Surrogate-model predictions

When a complex of Fe in place of one In atom and S substituting for P in ZB InP is calculated with estimated HSE06, the complex binding energy for total charge +1 is 0.12 eV.

When a Ta_Zn substitution beside Sb on the Zn site in wurtzite ZnO is calculated with estimated HSE06, the binding energy (positive if they attract) (Sb_Zn(+1) + Ta_Zn(+3) → Sb_Zn–Ta_Zn(+4)) is -1.29 eV.

When a single Be atom replacing Ga immediately neighbouring a single H interstitial in α-GaN is calculated with estimated HSE06, the binding energy (Fermi level at the conduction band's bottom) is 0.91 eV.

When the first-neighbour pair formed by a single Hf vacancy and the B-on-Hf substitution in monoclinic HfO2 is calculated with ML-estimated HSE06, the complex binding energy for total charge -5 is 0.41 eV.

When Ge on Ga's site next to interstitial Mn in β-Ga2O3 is calculated with estimated HSE06, the charge-conserving binding energy for Ge_Ga(+1) + Mn_i(+1) → Ge_Ga–Mn_i(+2) is -0.38 eV.

When a complex of silicon in place of one carbon atom and a Be_i interstitial in diamond is calculated with surrogate HSE06, the binding energy when E_F lies at the valence band's top is -0.11 eV.

When the 1NN complex of a vacant Te site with one Mg atom in place of a host Zn atom in ZnTe [F-43m] is calculated with surrogate HSE06, the neutral-state association energy is 0.35 eV.

When a complex of In substituting for Ge and substitutional Lu on the Ge sublattice in quartz-type GeO2 is calculated with estimated HSE06, the fixed-charge binding energy (q = -2) is -0.83 eV.